Surrogate-model predictions

crystal	functional	work of separation [J/m²]
P63/mcm Y5Si3(10-10) on C2/m Sr2Ru3O10(100)	estimated r2SCAN+rVV10	4.51